Machine-learning estimates, not calculations

Calculations on the Ni_Hf substitutional defect adjacent to a single La atom replacing Hf in monoclinic HfO2 in P21/c with ML-predicted HSE06 (remark: shallow levels aren't counted) yield a 0/-1 charge-state transition energy above the VBM of 1.24 eV.